# Machine-learning estimates for real and hypothetical materials (not simulated directly)

| Crystal | Symmetry | System | Functional | ΔE_f [eV] |
|---|---|---|---|---|
| Sr5O4Te | Cmmm | neutral Te vacancy, Te-rich | ML-DFT-r2SCAN | 4.63 |
| Cd2As2O7 | C2/m | neutral O-site vacancy, O-rich | ML-DFT-r2SCAN | 2.10 |
| Ag2HgSnSe2S2 | C2 | neutral Ag-site vacancy, Ag-rich | ML-r2SCAN+rVV10 | 0.62 |
| Nb4AgC3 | P63/mmc | neutral Nb-site vacancy, Nb-rich | ML-DFT-r2SCAN | 3.21 |
| V3O4 | C2/m | neutral O vacancy, O-rich | ML-DFT-r2SCAN | 5.67 |
| Rb3Lu(PO4)2 | P-3 | neutral P vacancy, P-rich | ML-DFT-r2SCAN | 12.89 |
| C16H22ORu | P-1 | neutral C-site vacancy, C-rich | ML-DFT-r2SCAN | 0.03 |
| Ag3AsS4 | Pmn21 | neutral Ag-site vacancy, Ag-rich | ML-DFT-r2SCAN | 0.77 |
| AgIn2SbSe6 | P-3m1 | neutral In-site vacancy, In-rich | ML-r2SCAN+rVV10 | 2.66 |
| C13H14N6O6 | P-1 | neutral C-site vacancy, C-rich | ML-DFT-r2SCAN | 0.25 |
| Ba2PtS3 | Immm | neutral S-site vacancy, S-rich | ML-r2SCAN+rVV10 | 2.17 |
| CaTi6BAsO14 | P1 | neutral O-site vacancy, O-rich | ML-DFT-r2SCAN | 4.34 |
| HfS2 | P21/m | neutral Hf-site vacancy, Hf-rich | ML-r2SCAN+rVV10 | 7.91 |
| CdAlPTe | R3m | neutral P-site vacancy, P-rich | ML-DFT-r2SCAN | 3.31 |
| Ti4AlIn3 | P63/mmc | neutral Al vacancy, Al-rich | ML-DFT-r2SCAN | 2.47 |
| CsIn2Al2Sb3S2 | P-4m2 | neutral S-site vacancy, S-rich | ML-r2SCAN+rVV10 | 3.59 |